At the ML-r2SCAN+rVV10 with HSE06 band edges level, P63/m Si3N4(10-10) on P-3m1 SnS2(0001) shows a valence offset (film less substrate) of 0.43 eV.

According to ML-r²SCAN, amorphous tin zinc germanium oxide (Sn0.57Zn0.23Ge0.2O1.77) (remark: a learned potential made the glass) has a static dielectric constant of 13.4.

At the ML-r²SCAN level, PdGd2Ca2C2N (space group Cmcm) shows a predicted band gap of 0.00 eV.

At the ML model of the study of adsorption in HSE06 (starting from r2SCAN's structures) level, the (0001) surface of TiVP4 (space group P6/mmm) shows an adsorption energy of H by HSE06 of -0.37 eV.

According to ML-r²SCAN, MnFeSi4 (space group P4/mmm) has a plasma frequency of 2.32 eV.

According to ML-r²SCAN, Mo15Al12Zr4Hf6N18 (space group Cm) has a plasma frequency of 2.48 eV.

At the ML-r2SCAN+rVV10 with HSE06 band edges level, Pna2_1 ZnCl2(100) covered by P4_2/n Nb3Si(110) (remark: this method failed a lab check) shows an electron barrier of 1.38 eV.

At the ML-r²SCAN level, a-Si-Li-Ca-O (cation ratio Si:Li:Ca = 83:12:5) (remark: a learned potential made the glass) shows a static dielectric constant of 4.77.

According to ML-r2SCAN+rVV10, BaKFrTe2 (space group P1) has a formation energy of -1.51 eV/atom.

At the ML-r2SCAN+rVV10 level, a CuSbSe3(150) slab (space group Cmc2_1) shows a work function of 5.23 eV.

According to ML-r2SCAN with HSE06 band edges, interstitial Na in Ag2Na4Hg2O5 (space group P42/mnm) (remark: further charges may be stable) has a transition level above valence band (+1/0) of 2.02 eV.

According to ML-r²SCAN, Ni4Co5Zr2Y2As2 (space group R3m) has a bulk modulus of 143 GPa.

At the ML-r2SCAN with HSE06's shift level, a-Se-Si-S (19 at.% Si and 10 at.% S, balance Se) (remark: a learned potential made the glass; this method failed a lab check) shows a predicted Tauc gap of 1.78 eV.

At the ML-r2SCAN+rVV10 with HSE06 band edges level, 1L BiOBr on a Pd(100) electrode (remark: this method failed a lab check) shows an electron barrier of -0.23 eV.

According to ML-r2SCAN+rVV10, the interface between Re(0001) and Nb2O5(111) (remark: this method failed a lab check) has a work of separation of 1.54 J/m².

According to ML-r2SCAN+U, the (011) surface of Zn2MoO5 (space group P21/c) (from the bulk band edges) has an ionization energy of 7.34 eV.